BaTiO3/La0.5Y0.5ScO3 grown on LaGaO3(001); an ML model of a dielectric-dependent hybrid with spin–orbit coupling (remark: this method failed a lab check); electron barrier from the first layer into the second: 2.94 eV
La0.5Bi0.5Al0.75Sc0.25O3/LaScO3 grown on AgNbO3(001); an ML model of a dielectric-dependent hybrid with spin–orbit coupling (remark: this method failed a lab check); electron barrier from the first layer into the second: 1.77 eV